A fitted model's guesses for materials that may not exist (not simulated directly)

formula  space group  functional  hole mass [m_e]
tetragonal Rb2AgI7 (rubidium silver iodide)  I4/mmm  ML-r2SCAN+rVV10  0.46